A fitted model's guesses.

amorphous Sn–In–Ge–O (20.9 at.% Sn, 9.1 at.% In, 4.9 at.% Ge and 65.2 at.% O) by ML-r2SCAN+rVV10 (remark: a learned potential made the glass) -> formation energy -1.75 eV/atom
amorphous In–W–Sn–O (27.5 at.% In, 5.1 at.% W, 3.6 at.% Sn and 63.8 at.% O) by ML-r2SCAN+rVV10 (remark: a learned potential made the glass) -> formation energy -1.87 eV/atom
amorphous Si93B7 oxynitride with 46% N by ML-r2SCAN+rVV10 (remark: a learned potential made the glass) -> formation energy -1.95 eV/atom
amorphous Ni57Au32P11 by ML-r2SCAN meta-GGA (remark: a learned potential made the glass) -> formation energy -0.04 eV/atom
amorphous Hf–Si–O–N (21.4 at.% Hf, 14.2 at.% Si, 50.9 at.% O and 13.5 at.% N) by ML-r2SCAN+rVV10 (remark: a learned potential made the glass) -> formation energy -2.95 eV/atom
amorphous TeSe (atomic ratio Te:Se = 49:51) by ML-r2SCAN+rVV10 (remark: a learned potential made the glass) -> formation energy 0.09 eV/atom
amorphous SiC₀.₈₁₆N₀.₂₂₄ (density 2.024 g/cm³) by ML-r2SCAN+rVV10 (remark: a learned potential made the glass) -> formation energy 0.17 eV/atom
amorphous GeSeS (atomic ratio Ge:Se:S = 14:40:46) by ML-r2SCAN+rVV10 (remark: a learned potential made the glass) -> formation energy -0.04 eV/atom
amorphous Zr63Si26Li11 oxide by ML-r2SCAN+rVV10 (remark: a learned potential made the glass) -> formation energy -3.38 eV/atom
amorphous W–Mg–Zr–Si–O–N (15.9 at.% W, 8.1 at.% Mg, 5.2 at.% Zr, 3.2 at.% Si, 57.4 at.% O and 10.1 at.% N) by ML-r2SCAN+rVV10 (remark: a learned potential made the glass) -> formation energy -2.43 eV/atom
amorphous Hf–Ti–La–O (23.2 at.% Hf, 5.8 at.% Ti, 5.1 at.% La and 65.8 at.% O) by ML-r2SCAN+rVV10 (remark: a learned potential made the glass) -> formation energy -3.69 eV/atom
amorphous Ge–Ga–O (21.1 at.% Ge, 14.7 at.% Ga and 64.2 at.% O) by ML-r2SCAN+rVV10 (remark: a learned potential made the glass) -> formation energy -1.80 eV/atom
amorphous BC:H (5 at.% B, 89 at.% C and 6 at.% H, density 2.583 g/cm³) by ML-r2SCAN+rVV10 (remark: a learned potential made the glass) -> formation energy 0.56 eV/atom
amorphous Sb35Ge22In11S32 by ML-r2SCAN+rVV10 (remark: a learned potential made the glass) -> formation energy -0.12 eV/atom
amorphous Hf–Ta–Si–O (14.9 at.% Hf, 10.1 at.% Ta, 6.6 at.% Si and 68.4 at.% O) by ML-r2SCAN+rVV10 (remark: a learned potential made the glass) -> formation energy -3.30 eV/atom
amorphous MoWSiB (atomic ratio Mo:W:Si:B = 22:16:12:50) by ML-r2SCAN meta-GGA (remark: a learned potential made the glass) -> formation energy -0.04 eV/atom
amorphous GaGeAsSe (atomic ratio Ga:Ge:As:Se = 21:23:28:28) by ML-r2SCAN+rVV10 (remark: a learned potential made the glass) -> formation energy -0.18 eV/atom
amorphous Si–Ti–Hf–O (19.3 at.% Si, 9 at.% Ti, 5 at.% Hf and 66.7 at.% O) by ML-r2SCAN+rVV10 (remark: a learned potential made the glass) -> formation energy -3.15 eV/atom
amorphous Y–Nb–Bi–O (19.6 at.% Y, 10.7 at.% Nb, 5.4 at.% Bi and 64.3 at.% O) by ML-r2SCAN+rVV10 (remark: a learned potential made the glass) -> formation energy -3.24 eV/atom
amorphous B–Al–O–N (33.3 at.% B, 9.4 at.% Al, 43.5 at.% O and 13.7 at.% N) by ML-r2SCAN+rVV10 (remark: a learned potential made the glass) -> formation energy -2.21 eV/atom
amorphous Zr–Si–O (21 at.% Zr, 12.3 at.% Si and 66.7 at.% O) by ML-r2SCAN+rVV10 (remark: a learned potential made the glass) -> formation energy -3.37 eV/atom
amorphous Sb22Ge6Se72 by ML-r2SCAN+rVV10 (remark: a learned potential made the glass) -> formation energy -0.10 eV/atom
amorphous Ti–Si–Hf–O (20.3 at.% Ti, 7.3 at.% Si, 5.7 at.% Hf and 66.7 at.% O) by ML-r2SCAN+rVV10 (remark: a learned potential made the glass) -> formation energy -3.28 eV/atom
amorphous Mg–Al–Y–O–N (21.9 at.% Mg, 20.9 at.% Al, 3.7 at.% Y, 42.8 at.% O and 10.7 at.% N) by ML-r2SCAN+rVV10 (remark: a learned potential made the glass) -> formation energy -2.72 eV/atom